Rough figures, taken from calculations and perturbed at random

{"formula": "monoclinic HfO2", "case": "Mg atom occupying a Hf lattice site complexed with a Mg atom occupying a Hf lattice site (Mg(Hf)–Mg(Hf))", "xc": "approximate HSE", "remark": "the host may rearrange around Mg_Hf–Mg_Hf(-1)", "transition level above valence band (-1/-2) [eV]": 2.14}